Estimates for ideal, clean interfaces

| Crystal | Method | Remark | Result |
|---|---|---|---|
| triclinic HfZrO4 (001) [baddeleyite (001)] on rock-salt NaH (100) | ML-predicted r²SCAN+rVV10 | - | work of interfacial separation 0.88 J m-2 |
| Fm-3m Au(100) on Pm-3n Nb3Ge(100) | ML-predicted r²SCAN+rVV10 | - | work of interfacial separation 3.59 J m-2 |
| tetragonal ZrH2 (101) on tetragonal Cu2CdGeSe4 (001) | ML-predicted r²SCAN+rVV10 | this method failed a lab check: work of separation | work of interfacial separation 1.02 J m-2 |
| hexagonal YB2 (10-11) on rhombohedral ZnSnF6 (01-12) | ML-predicted r²SCAN+rVV10 | this method failed a lab check: work of separation | work of interfacial separation 1.11 J m-2 |
| Ce (001) on a rock salt-type HfN (001) substrate | ML-predicted r²SCAN+rVV10 | this method has passed no lab check, and failed one on pairs that react | work of separation (WoS) 2.4 J m-2 |
| tetragonal TiH2 (112) on cubic antiperovskite Ca3PN (100) | ML-predicted r²SCAN+rVV10 | this method failed a lab check: work of separation | work of interfacial separation 1.72 J m-2 |
| hexagonal Ti5Si3 (10-10) on orthorhombic antiperovskite Sr3SiO (010) | ML-predicted r²SCAN+rVV10 | this method failed a lab check: work of separation | work of interfacial separation 1.62 J m-2 |
| bcc Ta (100) on tetragonal NbAs (103) | ML-predicted r²SCAN+rVV10 | - | work of interfacial separation 3.63 J m-2 |
| rhombohedral LaCuO3 (01-12) on defect chalcopyrite ZnIn2Te4 (001) | ML-predicted r²SCAN+rVV10 | this method failed a lab check: work of separation | work of interfacial separation 1.36 J m-2 |
| cubic MgPd (110) on half-Heusler HoNiSb (110) | ML-predicted r²SCAN+rVV10 | this method failed a lab check: work of separation | work of interfacial separation 2.21 J m-2 |
| tetragonal V3B2 (110) on tetragonal Ta2Si (101) | ML-predicted r²SCAN+rVV10 | - | work of interfacial separation 5.3 J m-2 |
| I41/amd MoB(001) on C2/m CoGe(110) | ML-predicted r²SCAN+rVV10 | - | work of interfacial separation 4.01 J m-2 |
| hexagonal Cr2AlC (0001) on cubic NdB6 (111) | ML-predicted r²SCAN+rVV10 | - | work of interfacial separation 3.91 J m-2 |
| P6/mmm AlB2(0001) on Pm-3m VIr3(111) | ML-predicted r²SCAN+rVV10 | - | work of interfacial separation 4.87 J m-2 |
| tetragonal SnO2 (110) on cubic RbCaF3 (110) | ML-predicted r²SCAN+rVV10 | - | work of interfacial separation 1.14 J m-2 |
| I4/mcm Zr2Ni(101) on I-42d AgAlS2(101) | ML-predicted r²SCAN+rVV10 | this method failed a lab check: work of separation | work of interfacial separation 2.63 J m-2 |